{"formula": "AgMg2InSe4", "sg": "I-42m", "case": "Ag and Mg on each other's sites, charge: 0", "xc": "ML-r2SCAN+rVV10", "energy to exchange two nearby atoms [eV]": 0.38}
{"formula": "CaLaAgS3", "sg": "Cmcm, orthorhombic", "case": "Ca–Ag antisite pair, charge: 0", "xc": "ML-r2SCAN+rVV10", "energy to exchange two nearby atoms [eV]": 2.04}
{"formula": "AuGe", "sg": "Pnma", "case": "Ge and Au on each other's sites, charge: 0", "xc": "ML-DFT-r2SCAN", "energy to exchange two nearby atoms [eV]": 0.84}
{"formula": "VNi4Al5", "sg": "P4/mmm, tetragonal", "case": "Al–Ni antisite pair, charge: 0", "xc": "ML-DFT-r2SCAN", "energy to exchange two nearby atoms [eV]": 1.04}
{"formula": "BaHfTe3", "sg": "Pnma, orthorhombic", "case": "Ba–Hf antisite pair, charge: 0", "xc": "ML-DFT-r2SCAN", "energy to exchange two nearby atoms [eV]": 3.14}
{"formula": "SrAl2O4", "sg": "P21/m", "case": "Al and Sr on each other's sites, charge: 0", "xc": "ML-DFT-r2SCAN", "energy to exchange two nearby atoms [eV]": 5.65}
{"formula": "LaCo3C3", "sg": "P6_3/mmc, hexagonal", "case": "Co–La antisite pair, charge: 0", "xc": "ML-DFT-r2SCAN", "energy to exchange two nearby atoms [eV]": 6.00}
{"formula": "Ca5Hg3N8", "sg": "R-3m", "case": "Hg and Ca on each other's sites, charge: 0", "xc": "ML-DFT-r2SCAN", "energy to exchange two nearby atoms [eV]": 2.38}
{"formula": "Na4Ag2BiSi", "sg": "Amm2, orthorhombic", "case": "Ag–Na antisite pair, charge: 0", "xc": "ML-DFT-r2SCAN", "energy to exchange two nearby atoms [eV]": 0.80}
{"formula": "Cu5Ge2Te7", "sg": "Cc", "case": "Cu and Ge on each other's sites, charge: 0", "xc": "ML-DFT-r2SCAN", "energy to exchange two nearby atoms [eV]": 0.88}
{"formula": "SrPdGa3", "sg": "Cmcm, orthorhombic", "case": "Ga–Pd antisite pair, charge: 0", "xc": "ML-DFT-r2SCAN", "energy to exchange two nearby atoms [eV]": 0.55}
{"formula": "Ru3PMg", "sg": "I4/mcm, tetragonal", "case": "P–Ru antisite pair, charge: 0", "xc": "ML-DFT-r2SCAN", "energy to exchange two nearby atoms [eV]": 2.62}